ML estimates.

melt-quenched amorphous Mg$_{0.55}$Si$_{0.45}$O$_{1.45}$ / an ML model of a learned potential / ρ$_{mass}$ 2.67 g/cm³
amorphous Al33Ti28Ta27Si12 oxide / an ML model of a learned potential / ρ$_{mass}$ 4.52 g/cm³
melt-quenched amorphous SiLaSrO$_x$N$_y$ (Si:La:Sr = 67:18:15, O:N = 90:10) / an ML model of a learned potential / ρ$_{mass}$ 3.53 g/cm³
melt-quenched amorphous Si$_{0.43}$Mg$_{0.38}$Sc$_{0.19}$O$_{1.525}$ / an ML model of a learned potential / ρ$_{mass}$ 2.84 g/cm³
melt-quenched amorphous LaSiTaO$_x$N$_y$ (La:Si:Ta = 47:47:6, O:N = 72:28) / an ML model of a learned potential / ρ$_{mass}$ 5.07 g/cm³
amorphous S75Sc25 oxide / an ML model of a learned potential / ρ$_{mass}$ 2.99 g/cm³
melt-quenched amorphous Ge$_{0.15}$Si$_{0.15}$As$_{0.34}$Te$_{0.26}$Se$_{0.1}$ / an ML model of a learned potential / ρ$_{mass}$ 4.55 g/cm³
melt-quenched amorphous Al$_{0.59}$Sc$_{0.18}$Si$_{0.17}$Ti$_{0.06}$O$_{1.615}$ / an ML model of a learned potential / ρ$_{mass}$ 2.97 g/cm³